Machine-learning estimates, not calculations

{"compound": "diamond-cubic Ge", "system": "(Te_Ge + O_i) complex", "method": "ML-HSE06", "E_bind for Fermi energy at the valence band edge (energy released on pairing) [eV]": 0.11}
{"compound": "diamond cubic Si", "system": "(Cr_i + F_i) complex", "method": "surrogate HSE06", "E_bind for Fermi energy at the conduction band edge (energy released on pairing) [eV]": 1.05}
{"compound": "wurtzite AlN", "space_group": "P63mc", "system": "B on Al's site next to interstitial O", "method": "estimated HSE06", "E_bind for Fermi energy at the conduction band edge (energy released on pairing) [eV]": 0.39}
{"compound": "cubic InP", "space_group": "F-43m", "system": "(Hf_In + H_i) complex", "method": "surrogate HSE06", "E_bind for (Hf_In-H_i)[0] formed from Hf_In[+] + H_i[-] (energy released on pairing) [eV]": 0.78}
{"compound": "monoclinic ZrO2", "space_group": "P21/c", "system": "(Cl_O + Hf_Zr) complex", "method": "estimated HSE06", "E_bind for (Cl_O-Hf_Zr)[-] formed from Cl_O[-] + Hf_Zr[0] (energy released on pairing) [eV]": 0.16}
{"compound": "InGaZnO4", "space_group": "P2/m", "system": "Mg on Ga's site next to Sn on In's site, an ordered alloy", "method": "surrogate HSE06", "E_bind for Fermi energy at the valence band edge (energy released on pairing) [eV]": -0.01}
{"compound": "α-quartz GeO2", "space_group": "P3121", "system": "(Mg_Ge + Li_i) complex", "method": "ML-HSE06", "E_bind for (Mg_Ge-Li_i)[2+] formed from Mg_Ge[+] + Li_i[+] (energy released on pairing) [eV]": 0.29}
{"compound": "zinc-blende GaP", "space_group": "F-43m", "system": "(H_i + O_i) complex", "method": "ML-HSE06", "E_bind for neutral defects (energy released on pairing) [eV]": 0.37}
{"compound": "baddeleyite-type HfO2", "system": "(In_Hf + O_i) complex", "method": "estimated HSE06", "E_bind for neutral defects (energy released on pairing) [eV]": 0.9}
{"compound": "3C-SiC", "system": "(O_C + S_C) complex", "method": "surrogate HSE06", "E_bind for (O_C-S_C)[4+] formed from O_C[2+] + S_C[2+] (energy released on pairing) [eV]": -1.75}
{"compound": "anatase TiO2", "system": "(Si_Ti + Zr_Ti) complex", "method": "surrogate HSE06", "E_bind for (Si_Ti-Zr_Ti)[+] formed from Si_Ti[+] + Zr_Ti[0] (energy released on pairing) [eV]": 0.05}
{"compound": "tetragonal SrTiO3", "space_group": "I4/mcm", "system": "(C_O + Ga_Sr) complex", "method": "ML-predicted HSE06", "E_bind for (C_O-Ga_Sr)[+] formed from C_O[0] + Ga_Sr[+] (energy released on pairing) [eV]": 1.11}
{"compound": "beta-Ga2O3", "space_group": "C2/m", "system": "(P_Ga + Re_Ga) complex", "method": "ML-HSE06", "E_bind for (P_Ga-Re_Ga)[0] formed from P_Ga[0] + Re_Ga[0] (energy released on pairing) [eV]": 0.41}
{"compound": "2H-MoS2", "space_group": "P63/mmc", "system": "Ga on Mo's site next to Ta on Mo's site", "method": "ML-predicted HSE06", "E_bind for (Ga_Mo-Ta_Mo)[0] formed from Ga_Mo[0] + Ta_Mo[-] + h⁺ (energy released on pairing) [eV]": 0.21}
{"compound": "alpha-Al2O3", "space_group": "R-3c", "system": "W on Al's site next to interstitial N", "method": "ML-predicted HSE06", "E_bind for (W_Al-N_i)[5+] formed from W_Al[3+] + N_i[2+] (energy released on pairing) [eV]": -2.15}
{"compound": "Si2N2O", "space_group": "Cmc21", "system": "(N_Si + S_N) complex", "method": "surrogate HSE06", "E_bind for (N_Si-S_N)[0] formed from N_Si[-] + S_N[+] (energy released on pairing) [eV]": 2.84}